Estimates, from a fitted model

# ML-estimated κ_L [W/m·K]; ML-estimated volume per atom [Å^3]; ML-estimated hardness [GPa]; ML-estimated Debye characteristic temperature [kelvin]
CuGaSn (#216), 3.1, 18.64, 3.36, 250
Ba$_{0.26}$Sr$_{0.74}$Pb$_3$, 0.9, 31.7, 0.93, 130
Bi$_2$CaPt, 1.4, 25.8, 1.98, 170
O$_9$Rb$_2$Sb$_4$Sn$_2$, 1.4, 18.74, 3.37, 250
Sr0.046Ba0.874Fe4Sb12.04, 1.9, 23.0, 4.46, 290
As$_2$Cd$_4$Cl$_3$, 1.3, 25.6, 1.39, 180
La$_{0.801}$Ce$_{0.089}$Fe$_4$Sb$_{12.02}$, 1.4, 22.4, 4.61, 310
CuNiS$_2$, 6.1, 16.15, 2.03, 300
Al$_3$As$_2$Mn$_3$P$_9$Sr$_9$, 2.2, 24.5, 4.63, 310
Fe$_{0.89}$Co$_{0.11}$As$_2$, 11, 15.24, 8.3, 490
CuCeAs2, 3.7, 20.0, 3.58, 270
ZrCo$_{0.8}$Ir$_{0.2}$Sb (#216), 10, 18.98, 8.1, 360
CrSb$_3$Tb, 2.1, 23.7, 3.03, 220
NdOsSO, 5.5, 16.97, 5.4, 250
AgBeSb (#194), 2.6, 17.97, 3.06, 240
LiZn$_{0.24}$Ga$_{0.76}$ (#227), 3.1, 14.95, 3.03, 370